# Estimates from a network trained on simulations

At the ML-DFT-r2SCAN level, Ca7Hf9Mg12Zn11 (P-4m2, #115) shows a bulk modulus of elasticity of 57 GPa.

According to ML-DFT-r2SCAN, KNaLiVSi2 (P-6m2) has a bulk modulus of elasticity of 31 GPa.

At the ML-DFT-r2SCAN level, VNi9Si2 (P4/mmm, #123) shows a bulk modulus of elasticity of 238 GPa.

At the ML-DFT-r2SCAN level, TeAlAs (P4/nmm, #129) shows a bulk modulus of elasticity of 26 GPa.